# Learned estimates of DFT results for materials that may not exist

With ML-r²SCAN+rVV10, we obtain for orthorhombic ILiO₃ in Pbca, orthorhombic an electron effective mass m* of 1.5 m0.

Calculations on Cs2LiSrBr5 in P1 with ML-r²SCAN+rVV10 yield an electron effective mass m* of 0.4 m0.

With ML-DFT (r2SCAN), we obtain for tetragonal As₅Rh₅Ti₄ in I4̄, tetragonal an electron effective mass m* of 1.3 m0.

Calculations on orthorhombic CrH₂O₂ in Immm, orthorhombic with ML-r²SCAN+U yield an electron effective mass m* of 1.6 m0.